Formula	Symmetry	System	Method	Remark	Result
LaSbSe	P4/nmm	(0 0 1) slab	ML-r2SCAN+rVV10	-	surface energy σ 0.61 J/m2
film of HfY on amorphous HfSiO4	-	-	ML-r²SCAN	a learned potential made the glass; this method failed a lab check	effective work function of the metal on the dielectric 3.71 eV
tantalum	P63/mmc	Y at infinite dilution	ML-r²SCAN	-	enthalpy of dissolution of the solute from its elemental form 1.81 eV
Nb3O4F7	P21/m	-	ML-r2SCAN+rVV10	-	predicted E_gap 3.35 eV
CdRh2As2Br10H2	P21/c	-	ML-HSE06, on the structure from r2SCAN+U	-	ion-clamped dielectric constant from the HSE06 hybrid functional 4.73
KNa2PBr6	R3	-	ML-r2SCAN+rVV10	-	formation energy from the elements -1.21 eV/atom
face-centered cubic Pd(110) on cubic KCl(100)	-	-	ML-r2SCAN+rVV10 with HSE06 band edges	this method failed a lab check	Ec − EF at the interface 2.55 eV
Pd3CoTc6	P21/m	-	ML-r²SCAN	-	predicted E_gap 0.00 eV
Sr3PN	Cm	-	ML-r²SCAN	without LO-TO splitting	maximum zone-center phonon frequency (no LO-TO splitting) 409 1/cm
Au2RhSc	P4/mmm	-	ML-r²SCAN	-	formation energy from the elements -0.72 eV/atom
interface of Hg0.0625Zn0.9375Se0.75Te0.25 with AlGaP (Al content 12.5%), coherently strained to (001)-oriented GaAs0.5P0.5	-	-	ML-HSE06 + SOC	this method failed a lab check	valence-band edge of Hg0.0625Zn0.9375Se0.75Te0.25 above that of Al0.125Ga0.875P 0.23 eV
trigonal AlPO4(0001) grown on InSe(0001) [P63/mmc]	-	-	ML-r2SCAN+rVV10	this method failed a lab check	work of separation per unit area 0.37 J/m2